Calculated results with some random noise added

formula & space group & case & theory & remark & result \\
\hline
4H-SiC & P63mc & B on C's site next to interstitial C & approximate HSE06 & B_C–C_i(+1) has rearranged away from the named sites & charge-state transition level (+1/-1) referenced to the VBM 2.65 eV \\
cubic diamond (carbon) & - & substitutional S atom complexed with a substitutional S atom (S_C–S_C) & approximate HSE06 & - & charge-state transition level (0/-1) referenced to the VBM 4.08 eV \\
zinc-blende SiGe & F-43m & Ga on Si's site next to interstitial H, an ordered alloy & approximate HSE06 & - & charge-state transition level (0/-2) referenced to the VBM 1.15 eV \\
diamond cubic silicon & - & O interstitial complexed with a substitutional S atom (Oᵢ–S_Si) & approximate HSE06 & - & charge-state transition level (+1/0) referenced to the VBM 1.39 eV \\
alpha-quartz silica & P3₂21 & Zr at the Si position complexed with Sn at the Si position (Zr_Si–Sn_Si) & approximate HSE06 & the host may rearrange around Sn_Si–Zr_Si(-1) & charge-state transition level (0/-1) referenced to the VBM 6.46 eV \\
monoclinic gallium oxide & - & Ga vacancy complexed with Mg at the Ga position (V_Ga–Mg_Ga) & approximate HSE06 & Mg_Ga–v_Ga(-3) may not be converged; Mg_Ga–v_Ga can rearrange into a lower defect & charge-state transition level (-2/-3) referenced to the VBM 1.76 eV \\
anatase TiO2 & I41/amd & Al on Ti's site next to Mg on Ti's site & approximate HSE06 & the host may rearrange around Al_Ti–Mg_Ti(+1); a lower state of Al_Ti–Mg_Ti(+1) may be missing; the host may rearrange around Al_Ti–Mg_Ti(0) & charge-state transition level (+1/0) referenced to the VBM 1.31 eV \\
monoclinic hafnium oxide & P2₁/c & Si at the Hf position complexed with C at the O position (Si_Hf–C_O) & approximate HSE06 & - & charge-state transition level (+4/+3) referenced to the VBM 2.71 eV \\
IGZO (InGaZnO₄) & P2/m & Ga vacancy complexed with Al at the Ga position (V_Ga–Al_Ga), ordered alloy phase & approximate HSE06 & Al_Ga–v_Ga can rearrange into a lower defect & charge-state transition level (-2/-3) referenced to the VBM 1.88 eV \\
alpha-gallium nitride & - & Ga vacancy complexed with Sc at the Ga position (V_Ga–Sc_Ga) & approximate HSE06 & Sc_Ga–v_Ga can rearrange into a lower defect & charge-state transition level (0/-1) referenced to the VBM 1.44 eV \\
beta-silicon nitride & - & Mg at the Si position complexed with Mg at the Si position (Mg_Si–Mg_Si) & approximate HSE06 & - & charge-state transition level (-2/-3) referenced to the VBM 2.06 eV \\
fluorite calcium fluoride & - & F vacancy complexed with Y at the Ca position (V_F–Y_Ca) & approximate HSE06 & at or just beyond a band edge in HSE06 & charge-state transition level (-1/-2) referenced to the VBM 9.12 eV \\
monoclinic ZrO2 & P21/c & F on O's site next to N on O's site & approximate HSE06 & F_O–N_O(+5) may not be converged & charge-state transition level (+5/+3) referenced to the VBM 1.28 eV \\
h-boron nitride & P6₃/mmc & O at the N position complexed with C at the N position (O_N–C_N) & approximate HSE06 & - & charge-state transition level (+1/0) referenced to the VBM 1 eV \\
2H-molybdenum disulfide & P6₃/mmc & H interstitial complexed with a Mo vacancy (Hᵢ–V_Mo) & approximate HSE06 & - & charge-state transition level (-1/-2) referenced to the VBM 1.01 eV \\
zinc blende gallium arsenide & - & Mg at the Ga position complexed with Cu at the Ga position (Mg_Ga–Cu_Ga) & approximate HSE06 & - & charge-state transition level (-1/-2) referenced to the VBM -0.13 eV \\